Machine-learning estimates, not calculations

- wurtzite zinc(II) oxide (space group P6₃mc, hexagonal), complex formed by fluorine in an interstitial position and zinc-site sodium (Fᵢ–Na_Zn): estimated HSE06 E_bind for Na_Zn⁻¹ + Fᵢ⁻¹ → (Na_Zn-Fᵢ)⁻² (energy cost of separating the pair) 0.05 eV
- α-aluminium oxide, complex formed by aluminum-site gallium and aluminum-site iron (Ga_Al–Fe_Al): estimated HSE06 E_bind for neutral defects (energy cost of separating the pair) 0 eV
- cubic indium(III) phosphide (space group F4̄3m, cubic), complex formed by the indium vacancy and indium-site arsenic (V_In–As_In): ML-estimated HSE06 E_bind for As_In⁺² + V_In⁻¹ → (As_In-V_In)⁺¹ (energy cost of separating the pair) 1.01 eV
- Cu2O (space group Pn-3m), Li on Cu's site next to a vacancy of Cu: ML-predicted HSE06 E_bind for Li_Cu⁰ + V_Cu⁻¹ → (Li_Cu-V_Cu)⁻¹ (energy cost of separating the pair) 0.1 eV
- hexagonal gallium(III) nitride, complex formed by manganese in an interstitial position and hydrogen in an interstitial position (Mnᵢ–Hᵢ): ML-predicted HSE06 E_bind for E_F at midgap (energy cost of separating the pair) 0.22 eV
- HfSiO4 (space group I41/amd), Zn on Hf's site next to interstitial Fe: ML-estimated HSE06 E_bind for Zn_Hf⁻² + Feᵢ⁺³ → (Zn_Hf-Feᵢ)⁺¹ (energy cost of separating the pair) 3.78 eV
- zinc-blende GaSb (space group F-43m), interstitial Mn next to interstitial Na: ML-HSE06 E_bind for Mnᵢ⁰ + Naᵢ⁺¹ + e⁻ → (Mnᵢ-Naᵢ)⁰ (energy cost of separating the pair) 0.2 eV
- rutile germanium oxide (space group P4₂/mnm, tetragonal), complex formed by the oxygen vacancy and germanium-site calcium (V_O–Ca_Ge): surrogate HSE06 E_bind for neutral defects (energy cost of separating the pair) 5.59 eV
- tetragonal strontium titanium oxide, complex formed by titanium-site tantalum and titanium-site rhenium (Ta_Ti–Re_Ti): ML-estimated HSE06 E_bind for neutral defects (energy cost of separating the pair) 0.02 eV
- α-quartz SiO2 (space group P3221), C on O's site next to interstitial Cr: surrogate HSE06 E_bind for neutral defects (energy cost of separating the pair) 3.69 eV
- diamond-cubic Ge (space group Fd-3m), Al on Ge's site next to Te on Ge's site: ML-predicted HSE06 E_bind for Al_Ge⁻¹ + Te_Ge⁺² → (Al_Ge-Te_Ge)⁺¹ (energy cost of separating the pair) 0.84 eV
- zinc-blende gallium(III) arsenide, complex formed by nickel in an interstitial position and gallium-site germanium (Niᵢ–Ge_Ga): ML-predicted HSE06 E_bind for neutral defects (energy cost of separating the pair) 0.06 eV
- zinc-blende GaP (space group F-43m), Ca on Ga's site next to S on P's site: estimated HSE06 E_bind for E_F at the CBM (energy cost of separating the pair) 0.77 eV
- InGaZnO4 (space group P2/m), Li on Zn's site next to W on Zn's site, an ordered alloy: ML-HSE06 E_bind for E_F at midgap (energy cost of separating the pair) 1.5 eV
- diamond cubic silicon (space group Fd3̄m, cubic), complex formed by a substitutional tungsten atom and a substitutional arsenic atom (W_Si–As_Si): ML-predicted HSE06 E_bind for E_F at the CBM (energy cost of separating the pair) 0.65 eV
- beta-silicon carbide, complex formed by cobalt in an interstitial position and silicon-site boron (Coᵢ–B_Si): ML-estimated HSE06 E_bind for neutral defects (energy cost of separating the pair) 3.12 eV